Surrogate-model predictions

According to surrogate r2SCAN+rVV10, a cubic HfRu(110)/C15 YPt2(110) stack has a work of separation per unit area of 3.57 J/m2. According to surrogate r2SCAN+rVV10, a tetragonal Zr5Te4(100)/cubic GaAs(110) stack (remark: this method failed a lab check: work of separation) has a work of separation per unit area of 0.89 J/m2. According to surrogate r2SCAN+rVV10, a cubic NiAl(111)/rhombohedral NaInS2(10-11) stack (remark: this method failed a lab check: work of separation) has a work of separation per unit area of 1.25 J/m2. According to surrogate r2SCAN+rVV10, a hexagonal ZrB2(10-11)/rhombohedral Sr2NBr(10-14) stack (remark: this method failed a lab check: work of separation) has a work of separation per unit area of 0.89 J/m2. According to surrogate r2SCAN+rVV10, a cubic SrTl(100)/CsCl-type LiTl(110) stack has a work of separation per unit area of 1.17 J/m2. According to surrogate r2SCAN+rVV10, a bcc K(110)/cubic PdCu3(100) stack has a work of separation per unit area of 1.22 J/m2. According to surrogate r2SCAN+rVV10, an α-Pa(101)/γ-AgI(110) stack (remark: this method failed a lab check: work of separation) has a work of separation per unit area of 1.65 J/m2. At the surrogate r2SCAN+rVV10 level, a hexagonal PdTe(10-10)/bcc Ta(100) stack shows a work of separation per unit area of 3.48 J/m2. At the surrogate r2SCAN+rVV10 level, a hexagonal Zr5Ge3(0001)/hexagonal AlB2(0001) stack shows a work of separation per unit area of 3.63 J/m2. At the surrogate r2SCAN+rVV10 level, a hexagonal ZrB2(10-11)/tetragonal WSi2(110) stack shows a work of separation per unit area of 3.8 J/m2. According to surrogate r2SCAN+rVV10, F-43m NiMnSb(111) on Fm-3m Ag(100) has a work of separation per unit area of 2.28 J/m2. According to surrogate r2SCAN+rVV10, Fm-3m RbF(100) on R-3m RbLuSe2(11-20) has a work of separation per unit area of 0.47 J/m2. At the surrogate r2SCAN+rVV10 level, a L12 CuAu3(110)/orthorhombic Ta5B6(010) stack shows a work of separation per unit area of 3.42 J/m2. According to surrogate r2SCAN+rVV10, a L12 ScRh3(111)/hexagonal Ta3AlC2(0001) stack has a work of separation per unit area of 5.19 J/m2. At the surrogate r2SCAN+rVV10 level, P-4m2 AlInP2(112) [zincblende (110)] on Cmcm Sr2Ta2O7(010) shows a work of separation per unit area of 1.06 J/m2. According to surrogate r2SCAN+rVV10, an orthorhombic Ag3Sn(001)/CsCl-type ThTe(100) stack has a work of separation per unit area of 2.64 J/m2. At the surrogate r2SCAN+rVV10 level, a hexagonal Nb3Se4(10-10)/cubic GaAs(110) stack (remark: this method failed a lab check: work of separation) shows a work of separation per unit area of 1 J/m2. According to surrogate r2SCAN+rVV10, a CsCl-type LiTl(111)/tetragonal TaO2(101) stack has a work of separation per unit area of 1.28 J/m2. At the surrogate r2SCAN+rVV10 level, a tetragonal TiSb2(110)/hexagonal Ru7B3(10-10) stack shows a work of separation per unit area of 3.52 J/m2. According to surrogate r2SCAN+rVV10, a cubic Yb(111)/tetragonal Ni2B(101) stack has a work of separation per unit area of 3.4 J/m2. At the surrogate r2SCAN+rVV10 level, a rhombohedral Al2O3(01-12)/tetragonal AgTaF6(001) stack shows a work of separation per unit area of 1.31 J/m2. At the surrogate r2SCAN+rVV10 level, P63/mmc PtSn(10-10) on Cmcm LaRh(111) shows a work of separation per unit area of 2.22 J/m2. According to surrogate r2SCAN+rVV10, Fm-3m Rh2P(100) on P-3m1 Sm2O2S(01-11) (remark: this method failed a lab check: work of separation) has a work of separation per unit area of 1.82 J/m2. At the surrogate r2SCAN+rVV10 level, a CsCl-type LiTl(110)/cubic OsSi(100) stack (remark: this method failed a lab check: work of separation) shows a work of separation per unit area of 2.38 J/m2.